Machine-learning estimates, not calculations

Formula, Method, Remark, Result
P6/mmm ThNi2(10-11) on Pmmn Ag3Sn(001), surrogate r²SCAN+rVV10, -, separation work 2.1 J/m^2
MoGe2 (001) [Pnma] with a Co2Al9 (101) [P2_1/c] overlayer, surrogate r²SCAN+rVV10, -, separation work 3.6 J/m^2
Cmcm BaPd(010) on Fm-3m CaO(100), surrogate r²SCAN+rVV10, this method failed a lab check: work of separation, separation work 0.4 J/m^2
RbBr (100) [Fm-3m] with a K2PtCl6 (111) [Fm-3m] overlayer, surrogate r²SCAN+rVV10, -, separation work 0.2 J/m^2
GaN (10-10) [P6_3mc] with a BeSiN2 (010) [Pna2_1] overlayer, surrogate r²SCAN+rVV10, -, separation work 2.2 J/m^2
P-3m1 Ti2O(0001) on P-421c Pd4S(001), surrogate r²SCAN+rVV10, -, separation work 5.4 J/m^2
Cu(111) on GeO2(0001) (quartz structure), surrogate r²SCAN+rVV10, this method failed a lab check: a work of adhesion's change between two substrates, ideal work of separation (W_sep) 0.4 J/m^2
CaI2 (0001) [P-3m1] with a K2Se (111) [Fm-3m] overlayer, surrogate r²SCAN+rVV10, -, separation work 0.1 J/m^2
Cmmm Ta5B6(010) on Pm-3m FeRh(110), surrogate r²SCAN+rVV10, -, separation work 5.1 J/m^2
PrSF (001) [P4/nmm] with a ZnS (100) [F-43m] overlayer, surrogate r²SCAN+rVV10, -, separation work 0.9 J/m^2
HfPdSn (100) [F-43m] with a TaN (11-20) [P-62m] overlayer, surrogate r²SCAN+rVV10, this method failed a lab check: work of separation, separation work 2.6 J/m^2
CaO2 (001) [I4/mmm] with a Ca2Si (100) [Pnma] overlayer, surrogate r²SCAN+rVV10, -, separation work 2.8 J/m^2